Predictions of a model fitted to DFT for real and hypothetical materials (not calculations):

Task: estimate the ML-HSE06 + SOC result for In$_{0.25}$Al$_{0.75}$As/In$_{0.6875}$Al$_{0.3125}$As$_{0.875}$Sb$_{0.125}$, strained to GaSb (001) (remark: this method failed a lab check).
Answer: electron barrier from the first layer into the second -0.51 eV

Q: What does ML-HSE06 + SOC give for Si$_{0.375}$Ge$_{0.625}$/Ge, strained to Si$_{0.375}$Ge$_{0.625}$ (001) (remark: this method failed a lab check)?
A: The electron barrier from the first layer into the second is 0.15 eV.

Q: What does ML-HSE06 + SOC give for ZnS$_{0.1875}$Te$_{0.8125}$/InAs$_{0.9375}$P$_{0.0625}$, strained to Al$_{0.25}$Ga$_{0.75}$Sb (001) (remark: this method failed a lab check)?
A: The electron barrier from the first layer into the second is -1.24 eV.

Q: What does ML-HSE06 + SOC give for GaAs/In$_{0.3125}$Al$_{0.6875}$As$_{0.1875}$P$_{0.8125}$, strained to In$_{0.25}$Ga$_{0.75}$As (001) (remark: this method failed a lab check)?
A: The electron barrier from the first layer into the second is 0.17 eV.